ML estimates for materials that may not exist.

Q: What does ML-r²SCAN+rVV10 with HSE06 band edges give for N on Se's site in Mo2SeS3 (P3m1) (remark: further charges may be stable)?
A: The acceptor level (0/-1) above Ev is 0.3 eV.

Q: What does ML-r²SCAN+rVV10 with HSE06 band edges give for a germanium dopant on an antimony site in chalcopyrite CdSiSb2 (remark: further charges may be stable)?
A: The acceptor level (0/-1) above Ev is 0.0 eV.

Task: estimate the ML-hybrid DFT (HSE06) result for F on N's site in Al2NP (P-4m2) (remark: further charges may be stable).
Answer: acceptor level (0/-1) above Ev 1.8 eV

Q: What does ML-hybrid DFT (HSE06) give for a copper antisite on the gallium site in trigonal Cu2GaMnO4 (P-3m1, #164) (remark: further charges may be stable)?
A: The acceptor level (0/-1) above Ev is 0.5 eV.